ML-r2SCAN gives the PrPS(102) surface [Pnma, No. 62] an E_surf of 0.70 J/m².